compound & space group & functional & static dielectric constant \\
\hline
ordered K₁.₅Rb₁.₅Al₂P₃ & P2₁/m, No. 11 & ML-r2SCAN+rVV10 & 11.1 \\